Crystal & Space group & Method & Remark & Result \\
\hline
amorphous La$_{16.4}$Ga$_{13.6}$Al$_{10}$O$_{60}$ & - & ML-HSE & a learned potential made the glass & predicted band gap (tail states included) 4.90 eV \\
B$_9$F$_{23}$N$_3$Sn & P$\bar{1}$, triclinic & ML-HSE & - & predicted energy band gap 3.76 eV \\